{"formula": "a-Al2O3 with a crystalline Mo3Ti metal gate, with 7 interfacial O atoms per nm²", "xc": "ML-r²SCAN", "remark": "a learned potential made the glass; this method failed a lab check", "gate electrode EWF [eV]": 4.66}
{"formula": "a-HfSiO4 with a crystalline Mo3AlC4 metal gate", "xc": "ML-r²SCAN", "remark": "a learned potential made the glass; this method failed a lab check", "gate electrode EWF [eV]": 4.30}
{"formula": "Pb3La on amorphous Al2O3", "xc": "ML-r²SCAN", "remark": "a learned potential made the glass; this method failed a lab check", "gate electrode EWF [eV]": 3.64}
{"formula": "a-HfO2 with a Ni3Zn metal gate", "xc": "ML-r²SCAN", "remark": "a learned potential made the glass; this method failed a lab check", "gate electrode EWF [eV]": 4.13}
{"formula": "a-Al2O3 with a Bi3Hf metal gate, with 7 interfacial O atoms per nm²", "xc": "ML-r²SCAN", "remark": "a learned potential made the glass; this method failed a lab check", "gate electrode EWF [eV]": 4.72}
{"formula": "Cr3Ta on amorphous HfSiO4", "xc": "ML-r²SCAN", "remark": "a learned potential made the glass; this method failed a lab check", "gate electrode EWF [eV]": 4.16}
{"formula": "a-HfO2 with a crystalline YWN2 metal gate, with 2 interfacial O atoms per nm²", "xc": "ML-r²SCAN", "remark": "a learned potential made the glass; this method failed a lab check", "gate electrode EWF [eV]": 3.71}
{"formula": "NiCu on amorphous HfSiO4", "xc": "ML-r²SCAN", "remark": "a learned potential made the glass; this method failed a lab check", "gate electrode EWF [eV]": 4.40}
{"formula": "a-SiO2 with a Cd3Ti metal gate", "xc": "ML-r²SCAN", "remark": "a learned potential made the glass; this method failed a lab check", "gate electrode EWF [eV]": 3.72}
{"formula": "a-HfO2 with a BaCr metal gate", "xc": "ML-r²SCAN", "remark": "a learned potential made the glass; this method failed a lab check", "gate electrode EWF [eV]": 3.29}
{"formula": "crystalline HfN on amorphous ZrO2", "xc": "ML-r²SCAN", "remark": "a learned potential made the glass; this method failed a lab check", "gate electrode EWF [eV]": 3.43}
{"formula": "a-Al2O3 with a largely disordered Pb3Zr metal gate, with 7 interfacial O atoms per nm²", "xc": "ML-r²SCAN", "remark": "a learned potential made the glass; this method failed a lab check", "gate electrode EWF [eV]": 4.67}
{"formula": "BiCa on amorphous HfO2 with 2 O/nm² between them", "xc": "ML-r²SCAN", "remark": "a learned potential made the glass; this method failed a lab check", "gate electrode EWF [eV]": 3.74}
{"formula": "a-Al2O3 with a Cu3Ca metal gate", "xc": "ML-r²SCAN", "remark": "a learned potential made the glass; this method failed a lab check", "gate electrode EWF [eV]": 3.40}
{"formula": "a-Al2O3 with a Sr3Sb metal gate", "xc": "ML-r²SCAN", "remark": "a learned potential made the glass; this method failed a lab check", "gate electrode EWF [eV]": 3.17}
{"formula": "a-Al2O3 with a crystalline Al3V metal gate, with 4.5 interfacial O atoms per nm²", "xc": "ML-r²SCAN", "remark": "a learned potential made the glass; this method failed a lab check", "gate electrode EWF [eV]": 3.54}
{"formula": "a-Al2O3 with a Ta3Al metal gate", "xc": "ML-r²SCAN", "remark": "a learned potential made the glass; this method failed a lab check", "gate electrode EWF [eV]": 3.80}
{"formula": "a-HfSiO4 with a crystalline NbAlN2 metal gate", "xc": "ML-r²SCAN", "remark": "a learned potential made the glass; this method failed a lab check", "gate electrode EWF [eV]": 4.27}
{"formula": "a-HfO2 with a crystalline HfWC2 metal gate, with 4.5 interfacial O atoms per nm²", "xc": "ML-r²SCAN", "remark": "a learned potential made the glass; this method failed a lab check", "gate electrode EWF [eV]": 3.86}
{"formula": "a-HfO2 with a crystalline HfMoC2 metal gate", "xc": "ML-r²SCAN", "remark": "a learned potential made the glass; this method failed a lab check", "gate electrode EWF [eV]": 4.15}
{"formula": "a-Al2O3 with a crystalline HfMoC2 metal gate, with 7 interfacial O atoms per nm²", "xc": "ML-r²SCAN", "remark": "a learned potential made the glass; this method failed a lab check", "gate electrode EWF [eV]": 4.53}
{"formula": "AlLu on amorphous HfO2", "xc": "ML-r²SCAN", "remark": "a learned potential made the glass; this method failed a lab check", "gate electrode EWF [eV]": 3.35}
{"formula": "a-SiO2 with a Ba3Rh metal gate", "xc": "ML-r²SCAN", "remark": "a learned potential made the glass; this method failed a lab check", "gate electrode EWF [eV]": 2.79}
{"formula": "YLu on amorphous SiO2", "xc": "ML-r²SCAN", "remark": "a learned potential made the glass; this method failed a lab check", "gate electrode EWF [eV]": 3.25}